Machine-learning estimates, not calculations

ML-predicted HSE predicts that the W_Hf–Na_Hf pair in monoclinic HfO₂ (P2₁/c) (remark: shallow levels aren't counted) has a charge-state transition level (2+/1+) under the CBM of 5.25 eV.